# Surrogate-model predictions for known or invented materials (not first-principles results)

MgZnB4Se8 (P63mc, no. 186) by ML-r2SCAN => average LTC at 300 K excluding isotope scattering, from r2SCAN Boltzmann transport calculations 3.8 W/m·K
face-centered cubic Au, yttrium dissolved at low concentration by ML-r2SCAN => heat of solution ΔH_sol from the pure element -2.72 eV
ZnZr6Si2 (C2/m), (100) surface by ML-r2SCAN+rVV10 => specific surface energy 1.98 J/m²
Zn2Sc2O5 (Pnma, no. 62) by ML-r2SCAN (remark: without LO-TO splitting) => maximum zone-center phonon frequency (no LO-TO splitting) 688 cm^-1
KTa0.75Nb0.25O3/KTa0.5Nb0.5O3, (001) orientation, at the in-plane lattice constant of CaZrO3 by an ML model of a dielectric-dependent hybrid+SOC (remark: this method failed a lab check) => CBO (KTa0.5Nb0.5O3 relative to KTa0.75Nb0.25O3) -0.16 eV
film of Ir(001) on rhombohedral perovskite-structured LaAlO3(10−10) by ML-r2SCAN+rVV10 with HSE06 band edges => Schottky barrier height for electrons 2.57 eV
HgTe (P6222, no. 180), (20-21) surface by ML-r2SCAN+rVV10 => specific surface energy 0.31 J/m²
amorphous ZrO2 covered by crystalline Si3PtC4, with 4.5 interfacial O atoms per nm² by ML-r2SCAN (remark: a learned potential made the glass) => unrelaxed W_ad 3.68 J/m²
melt-quenched amorphous Ti0.44Hf0.2Si0.2Ta0.16O2.08 by ML-r2SCAN (remark: a learned potential made the glass) => zero-frequency dielectric constant 16.7
SiGe (34.375% Ge)/Ge, (001) orientation, at the in-plane lattice constant of Si0.875Ge0.125 by ML-HSE06+SOC (remark: this method failed a lab check) => CBO (Ge relative to Si0.65625Ge0.34375) 0.28 eV
K3AuO(110)/Sr2Ta2O7(010) interface by ML-r2SCAN+rVV10 with HSE06 band edges => VBO (K3AuO relative to Sr2Ta2O7) 3.23 eV
cubic Rb2TeI6 by ML-r2SCAN and r2SCAN+rVV10 => static ε_r 10.1
Cs10AgPd4Nb4SbTe20 (C2, no. 5) by ML-r2SCAN => B_0 13.2 GPa
Sr2VN3 (C2/c, no. 15), S substitutional on N by ML-DD-RSH-CAM (remark: further charges may be stable) => (+1/0) thermodynamic transition level above the valence band edge 1.85 eV
In5SrBi (P4/mmm, no. 123) by ML-r2SCAN => B_0 37.5 GPa
La4Zr4N7 (P-3m1) by ML-r2SCAN => B_0 163 GPa
melt-quenched amorphous Te0.68Si0.2Se0.12 by ML-r2SCAN+rVV10 (remark: a learned potential made the glass) => modulus of elasticity 16.0 GPa
NaCdAs (P63mc), Cd on As's site, in the growth that favours it most by ML-r2SCAN+rVV10 with HSE06 band edges (remark: further charges may be stable) => midgap formation energy 1.36 eV
Fm-3m Cu(111) on Cc Cu2SiSe3(010) by ML-r2SCAN+rVV10 with HSE06 band edges (remark: this method failed a lab check) => Schottky barrier height for electrons 0.58 eV
Mg2HgS3 (Cc, no. 9), N substitutional on S by an ML model of the study of a defect (r2SCAN, against HSE06's band edges) (remark: further charges may be stable) => mid-gap defect formation energy in the most favourable chemical-potential limit 3.59 eV
CsHgGaSe3 (C2, no. 5), (1 1 0) surface by ML-r2SCAN => E_vac − E_VBM 4.89 eV
Ag2CdSiTe4 (I-42m, no. 121), Al substitutional on Si by ML-HSE06 (remark: further charges may be stable) => (0/-1) thermodynamic transition level above the valence band edge 0.05 eV
amorphous N49Si43B8 oxide by ML-r2SCAN with HSE06's shift (remark: a learned potential made the glass; this method failed a lab check) => estimated Tauc band gap 4.77 eV
Ac2O2Te (P-3m1, no. 164), at 300 K by ML-r2SCAN => κ_L (isotopically pure) 8.3 W/m·K